Machine-learning estimates, not calculations

Formula; Method; Remark; Interfacial work of separation [J/m²]
Fm-3m Ir(100) on P63/mmc Ru(0001); ML-r²SCAN+rVV10; -; 5.82
Sn(100)/N-ended Ta2N(11−21) (ε-Fe2N type); ML-r²SCAN+rVV10; this method has passed no lab check, and failed one on pairs that react; 1.09